Estimated by a model fitted to DFT

TiIr3(100)/Cs2S(100) junction / ML-estimated r2SCAN+rVV10 (remark: this method failed a lab check: work of separation) / work of separation: 0.7 J/m²